Ti4GePN2 [Cm] by ML-r²SCAN => interband ε2 (1.5 eV) 27.4
Re2Al3Si [P4mm] by ML-r²SCAN => daylight through a 10 nm film 36.7 %
Hf3Si2(100) covered by Ta5Si3(110) by ML-r²SCAN+rVV10 => contact potential 0.73 eV
Li2ZrTe2S [C2/m] by ML-r²SCAN shifted to the HSE06 gap => refractive index at 589 nm 3.77
Li6GeWSe8 [F-43m] by ML-r²SCAN => highest polar longitudinal frequency 392 cm-1
Sr2PdTiO6 [R-3] by ML-r²SCAN => net magnetic moment 0.000 μB/atom
PbGa4O7 [Pmn21] by ML-r²SCAN => isochoric specific heat at 298 K 0.380 J/(g K)
Co2As2TeSe [P21] by ML-r²SCAN+rVV10 => density 7.84 g/cm³